Approximate values: calculated results with some random noise added.

System: Ge(111) covered by TaPt$_2$ (remark: this method failed its lab check); functional: approximate r2SCAN with HSE06 band edges; barrier height Φ$_{Bn}$: about 0.8 eV.
For vacancy-mediated Mo diffusion on the Au sublattice in gold (Au), the solute–vacancy binding energy E$_b$ (E$_b$ > 0 for attraction) expected from approximate r²SCAN is 0.0 eV.
Property: VBO (Zn$_{0.625}$Cd$_{0.375}$S − Zn$_{0.875}$Mg$_{0.125}$S$_{0.5}$Se$_{0.5}$); system: a Zn$_{0.625}$Cd$_{0.375}$S/Zn$_{0.875}$Mg$_{0.125}$S$_{0.5}$Se$_{0.5}$ heterostructure, strained to Zn$_{0.625}$Cd$_{0.375}$S (001); approximate HSE06 with spin–orbit coupling value: about -0.27 eV.
Note on crystalline HfTi deposited on ZrO$_2$ (remark: a learned potential made the glass): work of separation W$_{sep}$ without relaxation with approximate r²SCAN is about 4.51 J/m^2.
The short answer is that the approximate r2SCAN+rVV10 with HSE06 band edges VBO (HfSe$_2$ − PbFI) for a vertical PbFI/HfSe$_2$ heterostructure of monolayers (remark: this method failed a lab check: barrier for holes) is 1.15 eV.
We report the approximate r2SCAN with HSE06 band edges barrier height Φ$_{Bp}$ for Ge(001) covered by CrP$_2$ (remark: this method failed its lab check) as about 0.16 eV.
The approximate r²SCAN result for the metastable (0/+) charge transition level above the VBM of the complex formed by Cl on the O site and Na on the Cu site in cuprous oxide (Cu$_2$O) (Pn-3m) is about -0.44 eV.
In the case of an oxygen–titanium divacancy in anatase titanium dioxide (I4$_1$/amd) (remark: the host may rearrange around v_O–v_Ti(+1); the host may rearrange around v_Ti(-1)), the association energy (($\mathrm{V_{O}}$–$\mathrm{V_{Ti}}$)$^{•}$ from $\mathrm{V_{O}}^{••}$ + $\mathrm{V_{Ti}}$′, positive = bound) from approximate HSE06 is about 1.4 eV.
For a solid solution of rhenium in gold at a temperature of 400 K, the ΔG$_{seg}$ (bulk → GB) expected from approximate r²SCAN is -0.09 eV.
For the (2−/−) charge transition level above the VBM of C on the O site in alpha-quartz silica, approximate PBE0 yields 5.99 eV.
The approximate r2SCAN+rVV10 value of the work of separation W$_{sep}$ for Pm-3m NiAl(110)/C2/m Ga$_2$O$_3$(100) (remark: this method failed a lab check: work of separation) is about 1.26 J/m^2.
We report the approximate r2SCAN+rVV10 with HSE06 band edges VBO (Ag$_2$SiO$_3$ − Ca$_3$GeO) for the P2$_1$2$_1$2$_1$ Ag$_2$SiO$_3$(001)/Imma Ca$_3$GeO(100) heterojunction as about -2.64 eV.
With approximate r²SCAN, the change in the band offsets of GaAs relative to Ge for Pb substituting for Ge at the interface between GaAs and the Ge(001) substrate (1.55×10¹⁴ cm⁻²) is 0.06 eV.
[approximate HSE06] The association energy (neutral pair from neutral constituents, positive = bound) for Ge on Al's site next to Zn on Al's site in wurtzite AlN (P63mc) is 4.77 eV.
According to approximate r²SCAN, the average segregation energy per defect for a Σ17(530) grain boundary in Mo with O in hole 1 equals about -2.51 eV.
